Ca2PtLa [P21/m]
functional: ML-r²SCAN
width of the photon-energy range with hyperbolic dispersion: 0.00 eV

Sr3IrAg [Pmmn]
functional: ML-r²SCAN
width of the photon-energy range with hyperbolic dispersion: 0.00 eV

Ba2AuSb3 [Pmm2]
functional: ML-r2SCAN+rVV10
width of the photon-energy range with hyperbolic dispersion: 0.00 eV

PrNi2P2 [I4/mmm]
functional: ML-r²SCAN
width of the photon-energy range with hyperbolic dispersion: 0.00 eV

SrY2In3 [P4/mmm]
functional: ML-r²SCAN
width of the photon-energy range with hyperbolic dispersion: 0.00 eV

CaPd2As [Pnma]
functional: ML-r²SCAN
width of the photon-energy range with hyperbolic dispersion: 0.00 eV

Sc5Zn10Ga3Cu20Pt2 [P4mm]
functional: ML-r²SCAN
width of the photon-energy range with hyperbolic dispersion: 0.00 eV

Y6In2TeSe3 [C2/m]
functional: ML-r2SCAN+rVV10
width of the photon-energy range with hyperbolic dispersion: 0.00 eV